Machine-learning estimates, not calculations

α-Al2O3 (R-3c), B on Al's site next to Ta on Al's site | ML-estimated hybrid DFT (HSE06) | Eb (neutral defects, energy cost of separating the pair): 0.91 eV
polar orthorhombic hafnium dioxide (Pca2_1), pair made of the chromium interstitial and tellurium at the oxygen position | estimated hybrid DFT (HSE06) (remark: shallow levels aren't counted) | (−1/−2) CTL above the VBM: 5.3 eV